# Predictions of a model fitted to DFT for real and hypothetical materials (not calculations)

Calculations on Mg2Y2O5 (#11) with ML-r²SCAN yield a bulk modulus B0 of 133 GPa.
With ML-r²SCAN, we obtain for Sn2PdNiTi2 (#187) a bulk modulus B0 of 132 GPa.